{"compound": "Hg2TiO4", "space_group": "Fddd", "system": "F on O's site", "method": "ML-HSE06", "remark": "further charges may be stable", "donor level (1+/0) above Ev [eV]": 2.6}
{"compound": "interface between TaIr and AlGaAs2(110)", "method": "ML-r²SCAN with HSE06 band edges", "remark": "this method failed a lab check", "n-type Schottky barrier [eV]": 0.8}
{"compound": "tetragonal Ga2AsP(100) [zincblende (110)] on orthorhombic Ca3SiO(001)", "method": "ML-r²SCAN+rVV10 with HSE06 band edges", "Ev(Ga2AsP) - Ev(Ca3SiO) [eV]": -0.8}
{"compound": "Al10Nb4V5W4", "space_group": "P6_322", "system": "Al/Nb site exchange, charge: 0", "method": "ML-r²SCAN", "formation energy of a close antisite pair [eV]": 0.8}